Values estimated by a neural network for real and hypothetical materials (not simulated directly).

Formula & Symmetry & System & Method & WF [eV] \\
\hline
As$_6$Ti$_2$V(110) & No. 84 & - & ML-r2SCAN & 4.76 \\
As$_9$CoIn$_3$NiSi(100) & No. 62 & - & ML-r2SCAN & 4.80 \\
CSc$_2$(110) & No. 60 & - & ML-LDA & 3.21 \\
BeRuTi$_2$(101) & No. 123 & - & ML-r2SCAN & 3.90 \\
RhAlSi & Cmce & (311) surface & ML-r2SCAN & 4.59 \\
Ag3Co2 & P4/m & (201) surface & ML-r2SCAN & 4.43 \\
Ge$_2$Os$_2$Yb(101) & No. 139 & - & ML-r2SCAN & 3.98 \\
Al$_7$Au$_2$(201) & No. 12 & - & ML-r2SCAN & 4.26 \\